Surrogate-model predictions

beta-Si3N4 (P63/m), Lu on Si's site next to Zn on Si's site | ML-predicted HSE (remark: shallow levels aren't counted) | double acceptor level (-1/-2) above E_v 1.52 eV